crystal  symmetry  case  method  defect formation energy [eV]
ZrGeInN  P63mc  neutral N vacancy, N-rich  ML-r2SCAN  2.86
Th4CeO10  R-3m  neutral oxygen-site vacancy, O-rich  ML-r2SCAN  4.67
Mg6SeTe5  C2/m  neutral magnesium-site vacancy, Mg-rich  ML-r2SCAN  3.18
IrTiGe  Pnma  neutral titanium-site vacancy, Ti-rich  ML-r2SCAN  2.47
K2Fe2PtSi5O16  P1  neutral O vacancy, O-rich  ML-r²SCAN+U  2.57
Y36Fe12Ge2SbOs6  Cmcm  neutral germanium-site vacancy, Ge-rich  ML-r2SCAN  3.13
Ca3Ge2As4  C2/c  neutral Ge vacancy, Ge-rich  ML-r²SCAN+rVV10  1.94
In5RbS8  C2/m  neutral sulfur-site vacancy, S-rich  ML-r²SCAN+rVV10  2.25